orthorhombic Zn2Nb3Ge4 (001) in Pnma, #62 by ML-r²SCAN → specific surface energy 1.32 J/m^2